Machine-learning estimates, not calculations

formula & method & remark & interfacial work of separation [J/m^2] \\
\hline
γ′-Cu$_3$Al(001)/trigonal Ni$_2$In$_3$(0001) junction & surrogate r²SCAN+rVV10 & - & 2.1 \\
cubic RbCaF$_3$(110)/cubic GaAs(110) junction & surrogate r²SCAN+rVV10 & - & 0.7 \\
Pna21 CdP2(010) on P41212 SiO2(001) & surrogate r²SCAN+rVV10 & - & 1.9 \\
antiperovskite Ti$_3$InN(100)/hexagonal TiSe(10$\bar{1}$0) junction & surrogate r²SCAN+rVV10 & - & 2.1 \\
c-BN(111)B/rhombohedral Ga$_2$O$_3$(0001) junction & surrogate r²SCAN+rVV10 & - & 3.6 \\
I41md NbP(001) on R-3m MgCN2(01-12) & surrogate r²SCAN+rVV10 & this method failed a lab check: work of separation & 1.7 \\
P4/mmm MnPt(110) on Fddd TiSi2(001) & surrogate r²SCAN+rVV10 & - & 3.6 \\
tetragonal NbP(001)/tetragonal TiAl$_3$(101) junction & surrogate r²SCAN+rVV10 & - & 3.8 \\